Surrogate-model predictions

crystal	method	remark	result
Ti₆Ge₅ (010) [Ibam] on Pd₃B (001) [Pnma]	estimated r2SCAN+rVV10	-	interface separation energy 3.25 J/m^2
Cmcm Pd3Te2(010) on Pbcm PbO(100)	estimated r2SCAN+rVV10	this method failed a lab check: work of separation	interface separation energy 0.63 J/m^2
YPt₂ (110) [Fd3̄m] on TiB₂ (0001) [P6/mmm]	estimated r2SCAN+rVV10	-	interface separation energy 4.98 J/m^2
AgCoO₂ (0001) [P6₃/mmc] on SiS₂ (100) [Ibam]	estimated r2SCAN+rVV10	-	interface separation energy 0.62 J/m^2
W (110)–Bi₂O₃ (010) interface	estimated r2SCAN+rVV10	this method failed a lab check: a work of adhesion's change between two substrates	work of interfacial separation per unit area 1.68 J/m^2
NbO (110) [Pm3̄m] on Li₃NbO₄ (110) [I4̄3m]	estimated r2SCAN+rVV10	this method failed a lab check: work of separation	interface separation energy 1.46 J/m^2
TbHg (110) [Pm3̄m] on Zr₃Al₃C₅ (0001) [P6₃/mmc]	estimated r2SCAN+rVV10	-	interface separation energy 2.21 J/m^2
Pm-3m Cu3Au(111) on Pmmn RuB2(100)	estimated r2SCAN+rVV10	-	interface separation energy 3.18 J/m^2